## InPr3S (Pm-3m, #221), (111) slab
ML-DFT-r2SCAN results
workfunction: 3.41 eV

## AgInBi2 (P4/mmm), (100) surface
ML-r²SCAN+rVV10 results
workfunction: 4.17 eV

## PScW (Cmcm, #63), (023) slab
ML-DFT-r2SCAN results
workfunction: 3.89 eV

## CuSr (Pm-3m, #221), (111) slab
ML-r²SCAN+rVV10 results
workfunction: 2.53 eV

## In3Ni (P-3m1, #164), (01-13) slab
ML-DFT-r2SCAN results
workfunction: 4.17 eV

## CoIrNb4 (R-3c, #167), (11-20) slab
ML-DFT-r2SCAN results
workfunction: 4.00 eV

## Ge4Rh (P3121, #152), (20-21) slab
ML-DFT-r2SCAN results
workfunction: 4.57 eV

## Au5Ge (Cmmm, #65), (010) slab
ML-DFT-r2SCAN results
workfunction: 4.94 eV

## BiGePd6 (P4/mmm, #123), (001) slab
ML-DFT-r2SCAN results
workfunction: 4.36 eV

## RuRh (R-3m), (12-32) surface
ML-DFT-r2SCAN results
workfunction: 4.87 eV

## Nb4ZnC2As (P-6m2), (11-22) surface
ML-DFT-r2SCAN results
workfunction: 3.82 eV

## CuMg2Pd3 (R-3m, #166), (10-11) slab
ML-DFT-r2SCAN results
workfunction: 3.77 eV

## Ag2CdLa (Fm-3m, #225), (211) slab
ML-DFT-r2SCAN results
workfunction: 3.13 eV

## CaHfRu4 (P63mc, #186), (10-10) slab
ML-DFT-r2SCAN results
workfunction: 3.11 eV

## Cd2IrSb (P42/mnm, #136), (103) slab
ML-DFT-r2SCAN results
workfunction: 4.24 eV

## LuS (lutetium monosulfide) (Fm-3m, #225), (100) slab
ML-r²SCAN+rVV10 results
workfunction: 2.39 eV